Read every value below as a machine-learned estimate of what the stated method would give, not as a calculation or measurement. Some random noise has been added.

The estimated HSE06 value of the pairing energy for neutral defects (positive if bound) for the Ni–H complex (Ni_Si–Hᵢ) in diamond cubic elemental silicon (Fd3̄m) is about 1.99 eV.
Evaluating the work of separation after relaxation for the Sn(100)/MoN(0001) interface with O at a coverage of 1/3 ML (remark: not checked against measurements) with estimated r2SCAN gives about 1.20 J/m^2.
The estimated HSE06 prediction for the E_b for neutral pair from neutral constituents (positive if bound) of substitutional palladium neighboring substitutional gold (PdGe–AuGe) in Ge is 0.27 eV.
At the estimated r²SCAN+rVV10 level, the relaxed work of separation for La(111) on CaF2(110) with 3.2 atoms of B per square nanometre where the two meet (remark: this method failed a lab check: a work of adhesion's change between two substrates) is 0.8 J/m^2.
Next is a fluorine–oxygen defect pair (F(i)–O(Ge)) in zinc-blende GeSi (ordered alloy), where estimated HSE06 puts the binding energy (positive if they attract) (between neutral defects) at 2.3 eV.
The short answer is that the estimated r²SCAN+rVV10 relaxed work of separation for an interface holding Cl at an areal density of 11.8 nm^-2 between Pt(111) and B-terminated ReB2(0001) (remark: this method has passed no lab check, and failed one on pairs that react) is 1.8 J/m^2.
Within the estimated HSE06 approximation, the E_bind (positive = bound) for neutral pair from neutral constituents for a ruthenium–strontium defect pair (Ruᵢ–Sr_Si) in diamond cubic elemental silicon (Fd3̄m) takes the value about 2.8 eV.
Evaluating the film-substrate work of separation (including relaxation, with the impurity remaining on the surface where it is more stable) for Ir(111) deposited over Ti at a coverage of 0.58 ML on RuO2(110) (remark: not checked against measurements) with estimated r2SCAN gives about 3.3 J/m^2.
In estimated r2SCAN, the segregation energy (minimum dopant energy over interface sites minus its energy within the semiconductor) associated with the W5Si3/Si(111) interface with In at a site normally held by Si (remark: an idealized interface) is -0.72 eV.
The table lists the estimated HSE06 binding energy of the added interstitial for Ge (germanium) containing an extra Cl atom between lattice sites attached to the Bi3V complex (remark: all defects neutral) as 1.7 eV.
Within estimated r²SCAN+rVV10, the work of separation (relaxed separated slabs minus the joined interface, per unit area, with the impurity on its preferred side) for a film of Pt(111) on PtCoO2(01-12) with Al at 13.5 atoms per nm² at the interface (remark: this method has passed no lab check, and failed one on pairs that react) comes to about 3.8 J/m^2.
Estimated HSE06 puts the neutral-interstitial binding energy for the complex formed when the S interstitial joins a vacant site bordered by one B in substitutional positions in diamond-cubic germanium (Fd-3m, No. 227) at 3.81 eV.
Estimated r2SCAN predicts the interfacial work of separation for a film of Mo(110) on Y2O3(110) with P at an areal density of 13.9 nm^-2 at the interface (remark: not checked against measurements) to be about 0.56 J/m^2.
At the estimated r2SCAN level, the segregation energy (dopant energy at the best interface site minus that inside the semiconductor) for S on a host lattice site at the junction of VSi2 and SiGe(100) (remark: an idealized interface) is about -2.8 eV.
